# ML estimates for known or invented materials (not calculations)

We ran ML-HSE06 on amorphous Si10Ge6Te76S8 (remark: a learned potential made the glass) and found that its predicted Eg (without band tails) is 1.41 eV.
When amorphous Ge23As5Sb4Te43Se25 is calculated with ML-HSE06 (remark: a learned potential made the glass), the predicted Eg (without band tails) is 1.52 eV.
When Sc–Si–O–N glass (20.8 at.% Sc, 19.2 at.% Si, 40.8 at.% O and 19.2 at.% N) is calculated with ML-HSE06 (remark: a learned potential made the glass), the predicted E_gap (incl. tail states) is 4.15 eV.
When AlSe glass (atomic ratio Al:Se = 24:76) is calculated with ML-HSE06 (remark: a learned potential made the glass), the predicted Eg (without band tails) is 2.18 eV.
When AsTeSe glass (atomic ratio As:Te:Se = 9:71:20) is calculated with ML-HSE06 (remark: a learned potential made the glass), the predicted Eg (without band tails) is 1.24 eV.
We ran ML-HSE06 on amorphous Si79Sr11Y10 oxide (remark: a learned potential made the glass) and found that its predicted E_gap (incl. tail states) is 5.71 eV.
We ran ML-HSE06 on Si–Al–La–O–N glass (23.9 at.% Si, 11.8 at.% Al, 1.1 at.% La, 55.7 at.% O and 7.6 at.% N) (remark: a learned potential made the glass) and found that its predicted E_gap (incl. tail states) is 4.89 eV.
When Si–Mg–Al–Y–O glass (14.7 at.% Si, 13.9 at.% Mg, 7.6 at.% Al, 3.6 at.% Y and 60.2 at.% O) is calculated with ML-HSE06 (remark: a learned potential made the glass), the predicted E_gap (incl. tail states) is 5.41 eV.
When amorphous As oxynitride with 37% N is calculated with ML-r2SCAN (remark: a learned potential made the glass), the predicted E_gap (incl. tail states) is 2.32 eV.
When Sc–Mg–Ta–O–N glass (33 at.% Sc, 7.5 at.% Mg, 3.5 at.% Ta, 36.4 at.% O and 19.6 at.% N) is calculated with ML-HSE06 (remark: a learned potential made the glass), the predicted E_gap (incl. tail states) is 3.59 eV.
When Ga–Ti–O glass (27.7 at.% Ga, 10.2 at.% Ti and 62 at.% O) is calculated with ML-r2SCAN (remark: a learned potential made the glass), the predicted E_gap (incl. tail states) is 3.20 eV.
When amorphous As89Mg11 oxide is calculated with ML-HSE06 (remark: a learned potential made the glass), the predicted E_gap (incl. tail states) is 4.31 eV.